These calculated values have been blurred a little, so none is exact

[approximate HSE06] HfZrO4 (space group Pc), F on O's site next to a vacancy of Hf, an ordered alloy (remark: F_O–v_Hf(+1) can rearrange into a lower defect; the host may rearrange around F_O–v_Hf(+1); F_O–v_Hf can rearrange into a lower defect; v_Hf(0) can rearrange into a lower defect; the host may rearrange around v_Hf(0); v_Hf can rearrange into a lower defect): binding energy (positive if they attract) (F_O(+1) + v_Hf(0) → F_O–v_Hf(+1)) = 0.59 eV
[approximate HSE06] monoclinic ZrO2 (space group P21/c), F on O's site next to Mg on Zr's site (remark: the host may rearrange around F_O–Mg_Zr(+1)): binding energy (positive if they attract) (F_O(+1) + Mg_Zr(0) → F_O–Mg_Zr(+1)) = 0.49 eV
[approximate HSE06] wurtzite GaN, Mg_Ga–As_N pair (remark: As_N–Mg_Ga can rearrange into a lower defect): binding energy (positive if they attract) (As_N(+1) + Mg_Ga(-1) → As_N–Mg_Ga(0)) = 0.89 eV
[approximate HSE06] alpha-Al2O3 (space group R-3c), H_i–N_O pair: binding energy (positive if they attract) (N_O(0) + H_i(+1) → N_O–H_i(+1)) = 0.47 eV
[approximate HSE06] 4H-SiC (space group P63mc), H_i–Cl_C pair: binding energy (positive if they attract) (Fermi level at mid-gap) = 2.27 eV
[approximate HSE06] cubic CaF2 (space group Fm-3m), Vac_F–Vac_Ca pair: transition level above valence band (-1/-2) = 9.29 eV
[approximate HSE06] 2H-MoS2 (space group P63/mmc), H_i–O_S pair: binding energy (positive if they attract) (O_S(0) + H_i(0) → O_S–H_i(0)) = 0.41 eV
[approximate r2SCAN] cubic Cu2O (space group Pn-3m), F_i migration, cuprite, q=-1 (remark: The lowest form's or the saddle's largest moves, in the smaller cell and then in HSE06, add up to over 0.8 Å, so HSE06's value is less sure): migration barrier (in all three dimensions) = 1.01 eV
[approximate r2SCAN] monoclinic HfO2 (space group P21/c), Sn_i migration, monoclinic, q=+4: migration barrier (within the (-1 0 2) plane) = 2.73 eV
[approximate HSE06] α-quartz SiO2, F_O–Al_Si pair: binding energy (positive if they attract) (Al_Si(0) + F_O(+1) → Al_Si–F_O(+1)) = 1.05 eV
[approximate HSE06] zinc-blende Si0.5Ge0.5, Vac_Si–As_Si pair, ordered arrangement of the alloy atoms (remark: As_Si–v_Si(+1) can rearrange into a lower defect; As_Si–v_Si(0) can rearrange into a lower defect): transition level above valence band (+1/0) = 0.19 eV
[approximate HSE06] ZnTe (space group F-43m), Si migration by the interstitial mechanism, zinc-blende, charge 0: migration barrier (in all three dimensions) = 0.7 eV